Estimates, from a fitted model

For each compound: ML-estimated volume per atom [Å³]; ML-estimated formation enthalpy per atom [eV/atom]; ML-estimated thermal conductivity [W/(m K)]; ML-estimated Debye temperature [K]; ML-estimated highest zone-center phonon frequency [THz]
CeH12C5Te2Br3: 14.94 -0.31 1.79 181 91.9
Ba5Ho8Mg4O21: 14.25 -3.5 1.99 398 19.6
Ni2TeO3F2 [Pnma, orthorhombic]: 12.15 -1.6 2.78 379 22.1
Cs2NaTeCl6: 31.0 -1.6 0.462 168 8.93
BrS4Cl6: 28.0 -0.28 1.19 147 15.5
ScCuW2O8: 11.60 -2.4 2.54 391 26.7
VH6SBr8 [P21/c, monoclinic]: 21.3 -0.58 1.03 145 56.3
Hf3Cr3Ga2Si: 16.09 -0.47 4.90 342 11.3
Cd0.9Hg2.1S2Br2: 27.0 -0.57 0.402 130 10.1
Dy2Ga6H6O15 [C2/c, monoclinic]: 9.86 -2.2 2.96 457 65.5
LiSiC2H6Cl3O: 14.47 -0.8 1.20 240 84.9
GdAuAs2: 20.4 -0.8 12.1 221 5.79
Rb2Ge3Se6: 30.5 -0.73 0.92 150 8.91
NdB2O4Cl: 13.06 -3.0 3.65 425 42.3
KNa2Ga2Al3O9 [P2/c, monoclinic]: 13.02 -2.7 3.31 489 26.0
FeNi2LaO5: 11.35 -2.1 4.09 440 20.3
H12PtC4Se2Cl2: 12.20 -0.20 1.75 197 91.6
NaTa4LaO12: 12.67 -3.2 1.80 411 27.4
Ba6Ga2Ti4O17: 13.76 -3.2 1.94 420 22.7
Rb4SiSb6: 39.2 -0.39 0.67 143 11.4
Mo23C6: 13.34 -0.08 29.9 484 17.5
CuH4C6O2Ge4: 14.52 -0.09 3.90 263 89.4
MgCuGe: 16.48 -0.20 60 364 8.18
RbNaH12SiO9: 9.94 -1.5 0.97 373 93.9